We used a machine-learned model to estimate what the named method would give for every value below; these are not calculations or measurements. Some random noise has been added.

If you need the binding energy (cost of moving the two defects far apart, all species neutral) for the nearest-neighbour pair of substitutional Sr and the Bi-on-Si substitution in Si, ML-HSE06 gives 2.0 eV.
With ML-HSE06, the trapping energy (energy released when the neutral cluster binds one more neutral interstitial) for an extra Ta atom between lattice sites trapped by a single Ga4V defect in Ge (Fd-3m) is 2.3 eV.
In the case of interstitial Co attached to a vacancy with four S on neighbouring lattice sites in Ge (remark: all defects neutral), the binding energy of the added interstitial from ML-HSE06 is about 1.7 eV.
For the 1NN complex of the Hf_i defect with substitutional La on the Si site in silicon, ML-HSE06 gives the binding energy (energy released when two neutral defects form a neutral pair) as about 2.8 eV.
We report the ML-HSE06 pair binding energy (energy of the isolated neutral defects minus that of the neutral pair) for the nearest-neighbour pair of H on the Ge sublattice and the P_Si substitutional defect in SiGe (F-43m) as 1.6 eV.
[ML-HSE06] The pair binding energy (neutral charge states, negative if unbound) for a defect pair in Ge (Fd-3m) with Fe at a site normally held by Ge next to interstitial Fe is about 1.6 eV.
For a system consisting of a pair of adjacent defects in silicon comprising the Ga_Si substitutional defect and the Te-on-Si substitution, the ML-HSE06 defect-pair binding energy (all species neutral, positive for attraction) is 2.2 eV.
According to ML-HSE06, the interstitial trapping energy (energy before capture minus energy after, neutral charge states throughout) for a dopant-vacancy complex of composition Te4V in Ge with one Mn atom in an interstitial position attached equals 1.1 eV.
What does ML-HSE06 give for the defect binding energy (pair and separate parts all uncharged, positive means bound) of one Hf atom in place of a host Ge atom directly beside a single Nb atom replacing Ge in Ge? about 1.7 eV.
At the ML-HSE06 level, the pair binding energy (energy of the isolated neutral defects minus that of the neutral pair) for SiGe, ordered as zinc blende (the real alloy is random) with Pt occupying one Ge site sitting right next to one Ta atom in an interstitial position is about 1.8 eV.
For the binding energy of interstitial B and the Al_i defect side by side in Ge (Fd-3m) (remark: all defects neutral), ML-HSE06 yields 2.1 eV.
Note on Si (Fd-3m) containing Ti at a site normally held by Si and an interstitial vanadium atom as nearest neighbours: pair binding energy (neutral charge states, negative if unbound) with ML-HSE06 is 1.5 eV.
Result for SiGe, ordered as zinc blende (the real alloy is random) containing the Mg-on-Ge substitution and interstitial Co as nearest neighbours, ML-HSE06 level, pair dissociation energy (energy needed to split the neutral pair into isolated neutral defects): about 2.12 eV.
The ML-HSE06 number for the interstitial trapping energy (energy before capture minus energy after, neutral charge states throughout) of the Nb interstitial bound to a vacancy whose nearest neighbours include one P in Ge (Fd-3m) is about 3.48 eV.
